glassy AlLaOx (Al:La = 73:27)
functional: ML-r²SCAN with HSE06's shift
remark: a learned potential made the glass; this method failed a lab check
estimated Tauc gap energy ET: 6.09 eV

Be₇HgPo₆Te₂ (space group C2), Te(Po) defect
functional: ML-r²SCAN+rVV10 with HSE06 band edges
remark: further charges may be stable
(0/-) thermodynamic transition level above the valence band edge: 1.77 eV

KInZnCl₆ (space group P2/m)
functional: ML-r²SCAN+rVV10
estimated band gap: 4.09 eV

amorphous Si86Sc14 oxynitride with 10% N
functional: ML-r2SCAN
remark: a learned potential made the glass
energy of formation per atom: -2.78 eV/atom